# Surrogate-model predictions for materials that may not exist

Compound & Symmetry & Case & Functional & γ_surf [J/m2] \\
\hline
(0001)-oriented Al5MnRu4 surface & R-3m, no. 166 & - & ML-DFT (r2SCAN) & 2.4 \\
(111)-oriented CaInPt4 surface & F-43m, no. 216 & - & ML-DFT (r2SCAN) & 1.3 \\
(0001)-oriented Rh3SnZn2 surface & P-3m1, no. 164 & - & ML-DFT (r2SCAN) & 1.9 \\
Li2GeAs2 & Ibam & (130) surface & ML-r²SCAN+rVV10 & 0.5 \\
(110)-oriented Cr2Ga4Lu surface & I4/mmm, no. 139 & - & ML-DFT (r2SCAN) & 1.3 \\
ScZr & R-3m & (10-14) surface & ML-DFT (r2SCAN) & 1.5 \\
(113)-oriented GeMgPt5 surface & P4/mmm, no. 123 & - & ML-DFT (r2SCAN) & 1.6 \\
TiNb2Ga & P4/mmm & (102) surface & ML-DFT (r2SCAN) & 2.0 \\